Output of a DFT surrogate for materials that may not exist (not calculations):

Within ML-r2SCAN, PdBi2 on CdTe(001) is found to have an interface energy E_int of 0.54 J/m^2. Within ML-r2SCAN, ScAc3In [No. 160] is found to have an ω_p of 2.52 eV. Within ML-r2SCAN, BaSrP4N8 [P-31m] (at 300 K) is found to have an isotope-pure lattice thermal conductivity (LTC) of 9.6 W/m·K. Nb vacancy migration in V2NbC [No. 194] (path: the easiest) was studied in ML-r2SCAN on a learned potential's paths, where its activation barrier for hopping equals 2.09 eV.